These calculated values have been blurred a little, so none is exact.

With exchange and correlation described by approximate DFT (r2SCAN), the binding energy (positive if they attract) (v_Te(0) + v_Te(0) → v_Te–v_Te(0)) for Va_Te–Va_Te in sphalerite-type CdTe is about 1.09 eV.
We consider Ta_Hf–Mg_Hf in orthorhombic HfO2 (Pca21) (remark: some electrons of Mg_Hf–Ta_Hf(-7) may be the host's own; Mg_Hf–Ta_Hf(-7) may not be converged; some electrons of Ta_Hf(-5) may be the host's own; Ta_Hf(-5) may not be converged), for which the approximate DFT (r2SCAN) binding energy (positive if they attract) (Mg_Hf(-2) + Ta_Hf(-5) → Mg_Hf–Ta_Hf(-7)) is about -1.1 eV.
When N_i–H_i in w-AlN is treated with approximate DFT (r2SCAN), the binding energy (positive if they attract) (H_i(+1) + N_i(0) → H_i–N_i(+1)) is 1.67 eV.
In this work, the binding energy (positive if they attract) (La_Hf(0) + Ti_Hf(0) → La_Hf–Ti_Hf(0)) for La on Hf's site next to Ti on Hf's site in HfSiO4 (I41/amd) at the approximate PBE0 level is about 0.47 eV.
Method: approximate hybrid DFT (HSE06); property: binding energy (positive if they attract) (Fermi level at mid-gap); structure: Ga on Al's site next to S on N's site in wurtzite AlN (P63mc); value: about 0.18 eV.
Evaluating the binding energy (positive if they attract) (B_Mg(+1) + Ti_Mg(0) → B_Mg–Ti_Mg(+1)) for Ti_Mg–B_Mg in periclase (MgO) (remark: B_Mg–Ti_Mg can rearrange into a lower defect) with approximate PBE0 gives about -0.29 eV.
In approximate hybrid DFT (HSE06), the binding energy (positive if they attract) (N_O(0) + H_i(+1) → N_O–H_i(+1)) associated with H_i–N_O in α-quartz GeO2 (P3121) is 0.42 eV.
Applied to Ti_Al–Ge_Al in corundum (Al2O3), approximate PBE0 gives the binding energy (positive if they attract) (Ge_Al(+1) + Ti_Al(+1) → Ge_Al–Ti_Al(+2)) as about -0.2 eV.
Question: For La on Hf's site next to Ta on Hf's site in monoclinic HfO2 (P21/c), what is the binding energy (positive if they attract) (La_Hf(0) + Ta_Hf(+1) → La_Hf–Ta_Hf(+1)) in approximate hybrid DFT (HSE06)? Answer: -0.02 eV.
The entry for O on F's site next to Y on Ca's site in CaF2 (Fm-3m) records the approximate PBE0 binding energy (positive if they attract) (O_F(-1) + Y_Ca(+1) → O_F–Y_Ca(0)) as about 1.18 eV.
Method: approximate hybrid DFT (HSE06); property: binding energy (positive if they attract) (Fermi level at mid-gap); structure: P_C–P_C in cubic diamond (C); value: about -2.3 eV.
For Ba on Hf's site next to Ca on Hf's site in monoclinic HfO2 (P21/c) (remark: the host may rearrange around Ba_Hf–Ca_Hf(0); the host may rearrange around Ba_Hf(0); the host may rearrange around Ca_Hf(0)), the binding energy (positive if they attract) (Ba_Hf(0) + Ca_Hf(0) → Ba_Hf–Ca_Hf(0)) at the approximate hybrid DFT (HSE06) level of theory is 1.61 eV.
The value we adopt for the approximate hybrid DFT (HSE06) binding energy (positive if they attract) (Fermi level at the conduction band's bottom) of Sn_In–Li_Zn in monoclinic InGaZnO4 (P2/m, ordered arrangement of the alloy atoms) is 0.7 eV.
The table lists the approximate hybrid DFT (HSE06) binding energy (positive if they attract) (Ca_Zr(0) + Sr_Zr(0) + h⁺ → Ca_Zr–Sr_Zr(+1)) for Sr_Zr–Ca_Zr in monoclinic ZrO2 (P21/c) (remark: the host may rearrange around Ca_Zr–Sr_Zr(+1); a lower state of Ca_Zr–Sr_Zr(+1) may be missing; the host may rearrange around Ca_Zr(0); the host may rearrange around Sr_Zr(0)) as 2.2 eV.
With approximate hybrid DFT (HSE06), the binding energy (positive if they attract) (Mg_Ga(-1) + v_P(+3) → Mg_Ga–v_P(+2)) for Va_P–Mg_Ga in zinc-blende GaP (remark: v_P can rearrange into a lower defect) is 1.19 eV.
The approximate DFT (r2SCAN) data give the binding energy (positive if they attract) (Al_Mg(+1) + Ti_Mg(+1) → Al_Mg–Ti_Mg(+2)) for Ti_Mg–Al_Mg in rock-salt MgO as -0.31 eV.
In the approximate hybrid DFT (HSE06) description of Mg_Hf–In_Hf in monoclinic HfO2 (remark: the host may rearrange around In_Hf–Mg_Hf(0); the host may rearrange around Mg_Hf(+1)), the binding energy (positive if they attract) (In_Hf(-1) + Mg_Hf(+1) → In_Hf–Mg_Hf(0)) is about 0.9 eV.
Q: What is the approximate hybrid DFT (HSE06) binding energy (positive if they attract) (Fermi level at the host's own trapped hole's level) for F on O's site next to a vacancy of Hf in HfZrO4 (Pc, an ordered alloy) (remark: F_O–v_Hf(+1) can rearrange into a lower defect; the host may rearrange around F_O–v_Hf(+1); F_O–v_Hf can rearrange into a lower defect; v_Hf(0) can rearrange into a lower defect; the host may rearrange around v_Hf(0); v_Hf can rearrange into a lower defect)? A: 0.56 eV.
